# Surrogate-model predictions (not first-principles results)

ML-DFT-r2SCAN run on MoFeGaC (space group Amm2), neutral iron vacancy, under iron-rich conditions finished: E_f = 1.03 eV
ML-DFT-r2SCAN run on LaNi2In2 (space group P4/nmm) finished: unscreened plasma frequency = 4.01 eV
ML-r2SCAN+rVV10 run on amorphous Bi25Sb29Te37Se9 (remark: a learned potential made the glass) finished: formation energy = -0.08 eV atom⁻¹
ML-DFT-r2SCAN run on MoBeP2 (space group P63/mmc) finished: electrical resistivity at 300 K = 29.9 μΩ-cm
ML-DFT-r2SCAN run on CoCu8 (space group I4/mmm) finished: unscreened plasma frequency = 5.41 eV
ML-r2SCAN+rVV10 run on trigonal SrMg2As2(10-11)/cubic In2O3(110) junction (remark: this method failed a lab check) finished: work of separation = 1.47 J/m²
ML-DFT-HSE06 run on Sr2InNbO6 (space group Fm-3m) finished: estimated bandgap energy = 5.26 eV
ML-DFT-r2SCAN run on LaPdIn2 (space group Cmcm) finished: unscreened plasma frequency = 3.42 eV
ML-DFT-r2SCAN run on Y4Co (space group I4/m) finished: bulk modulus B_0 = 43.2 GPa
ML-DFT-HSE06 run on K3NaNb4O12 (space group I-4) finished: estimated bandgap energy = 3.63 eV
ML-r2SCAN+rVV10 run on C18H28F6O6Ni (space group P-1) finished: hole eff. mass = 18.6 m_0
ML-DFT-r2SCAN run on NaCaRh4Ge4 (space group P4/mmm) finished: bulk modulus B_0 = 90 GPa